Estimates for ideal, clean interfaces

| crystal | theory | remark | work per unit area to separate the interface into two free surfaces [J m-2] |
|---|---|---|---|
| Fm-3m LaSe(100) on Fm-3m SrCl2(111) | estimated r2SCAN+rVV10 | this method failed a lab check: work of separation | 0.48 |
| film of CaZrO₃(010) on SrSnO₃(010) | estimated r2SCAN+rVV10 | - | 3.09 |
| C2/m Ga2O3(100) on Ibam SiSe2(110) | estimated r2SCAN+rVV10 | - | 0.25 |
| film of AlGaN₂(010) [wurtzite (10-10)] on ThCu₂P₂(101̄1) | estimated r2SCAN+rVV10 | - | 1.16 |